Estimated by a model fitted to DFT

- MgO (Fm-3m), C on O's site next to interstitial K: estimated hybrid DFT (HSE06) (remark: shallow levels aren't counted) trap level E_t − E_v (7+/5+) 0.49 eV
- diamond cubic Si (Fd-3m), Bi on Si's site next to interstitial Na: ML-estimated hybrid DFT (HSE06) (remark: shallow levels aren't counted) trap level E_t − E_v (+/0) 0.95 eV
- quartz-type germanium(IV) oxide, N–S defect pair (N(O)–S(O)): estimated hybrid DFT (HSE06) (remark: shallow levels aren't counted) trap level E_t − E_v (0/-) 3.56 eV
- rhombohedral lanthanum aluminium oxide, Sb–La defect pair (Sb(La)–La(i)): estimated hybrid DFT (HSE06) binding energy for (Sb(La)–La(i))^{•} from Sb(La)′ + La(i)^{••} (isolated defects minus complex) 2.27 eV
- cubic Sc2O3 (Ia-3), Al on Sc's site next to interstitial Ni: ML-hybrid DFT (HSE06) (remark: shallow levels aren't counted) trap level E_t − E_v (3+/2+) 0.88 eV
- tetragonal zirconium(IV) oxide, interstitial Ni (Ni(i)) diffusion, +2 charge state: surrogate DFT (r2SCAN) migration barrier 2.3 eV
- monoclinic hafnium zirconate (HfZrO4) (Pc, #7), C–H defect pair (C(i)–H(i)), compositionally ordered alloy: estimated hybrid DFT (HSE06) (remark: shallow levels aren't counted) trap level E_t − E_v (3+/+) 2.84 eV
- monoclinic hafnium(IV) oxide (P21/c, #14), Se–Na defect pair (Se(O)–Na(i)): ML-predicted hybrid DFT (HSE06) binding energy for (Se(O)–Na(i))^{•} from Se(O)^{×} + Na(i)^{•} (isolated defects minus complex) 0.16 eV
- zinc-blende SiGe (F-43m), C on Ge's site next to interstitial H, an ordered alloy: ML-estimated hybrid DFT (HSE06) binding energy for (C(Ge)–H(i))^{•} from C(Ge)^{×} + H(i)^{•} (isolated defects minus complex) 0.83 eV
- zinc blende boron monoarsenide, Fe–Sc defect pair (Fe(B)–Sc(B)): ML-estimated hybrid DFT (HSE06) binding energy for E_F = E_v + E_g/2 (isolated defects minus complex) 0.09 eV
- α-quartz silicon(IV) oxide (P3221, #154), Ge–Cu defect pair (Ge(Si)–Cu(i)): surrogate hybrid DFT (HSE06) (remark: shallow levels aren't counted) trap level E_t − E_v (2+/+) 1.32 eV
- alpha-SnO (P4/nmm), W on Sn's site next to interstitial Na: ML-hybrid DFT (HSE06) (remark: shallow levels aren't counted) trap level E_t − E_v (3+/+) 0.24 eV
- diamond-cubic carbon, interstitial Co (Co(i)) diffusion, +3 charge state: ML-predicted hybrid DFT (HSE06) migration barrier 1.98 eV
- gallium mononitride (GaN), vacancy–F defect pair (V(N)–F(i)): estimated hybrid DFT (HSE06) binding energy for (V(N)–F(i))^{×} from V(N)^{•} + F(i)′ (isolated defects minus complex) 1.72 eV
- beta-gallium sesquioxide, Ge–C defect pair (Ge(Ga)–C(i)): ML-estimated hybrid DFT (HSE06) binding energy for neutral pair from neutral constituents (isolated defects minus complex) 0.16 eV
- wurtzite ZnO (P63mc), Ge on Zn's site next to S on O's site: ML-predicted hybrid DFT (HSE06) binding energy for E_F = E_v + E_g/2 (isolated defects minus complex) -0.06 eV